{"compound": "La2O7W", "space_group": "P-1", "method": "ML-HSE06", "predicted band gap Eg [eV]": 3.92}
{"compound": "silver copper selenide (Ag5Cu2Se)", "space_group": "C2/c", "method": "ML-HSE06", "predicted band gap Eg [eV]": 0.00}
{"compound": "Ge3Sc4Si3W2", "space_group": "C2/c", "method": "ML-HSE06", "predicted band gap Eg [eV]": 0.00}
{"compound": "Cd4BeTe5", "space_group": "P3m1", "method": "ML-HSE06", "predicted band gap Eg [eV]": 1.68}
{"compound": "LiVSiO4", "space_group": "Cmcm", "method": "ML-HSE06", "predicted band gap Eg [eV]": 3.26}
{"compound": "Al2Si3Ag3Sn2Pd5", "space_group": "Pmm2", "method": "ML-HSE06", "predicted band gap Eg [eV]": 0.00}
{"compound": "C2OSb2", "space_group": "R-3m", "method": "ML-GW (G0W0 from r2SCAN)", "predicted band gap Eg [eV]": 1.91}
{"compound": "rubidium cerium nickel sulfide (RbCeNiS3)", "space_group": "P2_1/m", "method": "ML-HSE06", "predicted band gap Eg [eV]": 0.74}
{"compound": "lithium beryllium germanide (Li2BeGe)", "space_group": "F-43m", "method": "ML-HSE06", "predicted band gap Eg [eV]": 0.47}
{"compound": "Au8Ga12GeIn3", "space_group": "Cm", "method": "ML-HSE06", "predicted band gap Eg [eV]": 0.00}
{"compound": "francium calcium hydride (Fr7Ca2H11)", "space_group": "I4/mmm", "method": "ML-G0W0 with spin-orbit coupling", "predicted band gap Eg [eV]": 3.98}
{"compound": "Bi4CoSb2Sn3Tl", "space_group": "Cm", "method": "ML-HSE06", "predicted band gap Eg [eV]": 0.00}